## Ca3Al2TeS4 (space group Immm)
ML-r2SCAN+rVV10 results
electron effective mass m*: 0.5 m₀

## Sc2Ni2AlSb (space group I-42d)
ML-DFT-r2SCAN results
electron effective mass m*: 0.8 m₀

## C12H16Br6O20Mg (space group P-1)
ML-r2SCAN+rVV10 results
electron effective mass m*: 8 m₀

## RbNaSr2Cl6 (space group R3)
ML-r2SCAN+rVV10 results
electron effective mass m*: 0.4 m₀

## Ca(BF4)2 (space group C2/m)
ML-r2SCAN+rVV10 results
electron effective mass m*: 0.7 m₀

## N14H18MgO (space group C2/c)
ML-r2SCAN+rVV10 results
electron effective mass m*: 2.3 m₀

## NH4La(Ge2O4)(SO4)·H2O (space group P2_1/c)
ML-r2SCAN+rVV10 results
electron effective mass m*: 0.6 m₀

## LuYO2(O2) (space group P3m1)
ML-r2SCAN+rVV10 results
electron effective mass m*: 1.5 m₀

## Cs2Ni7Te4O17 (space group I-42d)
ML-DFT-r2SCAN results
electron effective mass m*: 2.7 m₀

## Ca2MnCrOF7 (space group I4/mmm)
ML-r2SCAN+U results
electron effective mass m*: 2.7 m₀

## Pb4(HfO3)Cl6·H2O (space group P21/m)
ML-r2SCAN+rVV10 results
electron effective mass m*: 0.9 m₀

## C6H5ClN2O (space group P2_1/c)
ML-r2SCAN+rVV10 results
electron effective mass m*: 5 m₀